monoclinic V₇Si₄₅ (space group C2/m, monoclinic), (0 0 1) slab / an ML model of the study of adsorption in HSE06 (starting from r2SCAN's structures) / adsorption energy of H by HSE06: -0.63 eV
TiP (space group I41md) / ML-r²SCAN / mean linear thermal expansion at 300 K: 7.9 ppm/K
orthorhombic MoScCa₂ (space group Pnma, orthorhombic), (0 3 1) slab / ML-r²SCAN / work function: 2.89 eV
orthorhombic MnZnSe₂ (space group Pna2₁, orthorhombic), Mn vacancy (VMn), in the growth that favours it most / ML-r2SCAN with HSE06 band edges (remark: further charges may be stable) / formation energy with Fermi level in mid gap: 0.83 eV
Ta in the Al matrix (T = 900 K) / ML-r²SCAN / free energy of segregation to grain boundaries: -0.30 eV
monoclinic BaSe₂Pb₂ (space group P2₁/m, monoclinic) / ML-r2SCAN+rVV10 / energy of formation: -1.15 eV/atom
cubic MnCaO₃ (space group Pm3̄m, cubic), neutral O vacancy (VO), O-rich / ML-r²SCAN / defect formation energy: 2.06 eV
ZnO(101̄0) (wurtzite structure) with a Ce(001) overlayer / ML-r2SCAN+rVV10 with HSE06 band edges / electron barrier: -0.41 eV